Provenance: each value below was estimated by a machine-learned model emulating the named method, and none was calculated or measured. Some random noise has been added.

ML-r2SCAN predicts the best-site segregation energy for the selenium-on-Si substitution located at the Si (110)/Hf boundary (remark: an idealized interface) to be -3.1 eV.
According to ML-r²SCAN+rVV10, the relaxed adhesion energy (work per area to split the interface, minimized over which surface keeps the impurity) for Co (0001) on fluorite-structured CeO₂ (111) with 0.43 ML of hydrogen between them (remark: this method failed a lab check: a work of adhesion's change between two substrates) equals 1.1 J/m2.
At the ML-HSE06 level, the pair binding energy for neutral pair from neutral constituents (positive if bound) for the Al–Ni complex (Al_i–Ni_Ga) in monoclinic Ga2O3 is 1.87 eV.
With exchange and correlation described by ML-HSE06, the association energy (isolated defects minus complex) for neutral pair from neutral constituents for the Li–As complex (Li_{Si}–As_{Ge}) in zinc-blende GeSi (chemically ordered alloy) is 2.21 eV.
Within ML-r²SCAN+rVV10, the relaxed separation energy per unit area for an interface holding 3.5 atoms of chlorine per square nanometre between Pb (001) and C40-structured TaSi₂ (112̄1) (remark: this method has passed no lab check, and failed one on pairs that react) comes to 0.7 J/m2.
For a substitutional antimony atom where HfSi meets SiGe (001) (remark: an idealized interface), the ML-r2SCAN bulk-to-interface segregation energy is -0.70 eV.
